Machine-learning estimates, not calculations

## Zr(0001) on Y-ended YB2(11−21) (aluminium diboride structure)
ML-r²SCAN+rVV10 results
remark: this method has passed no lab check, and failed one on pairs that react
interfacial cleavage energy: 2.5 J m-2

## I41md NbP(001) on R-3c Ti2O3(01-12)
ML-r²SCAN+rVV10 results
work of separation (WoS): 2.7 J m-2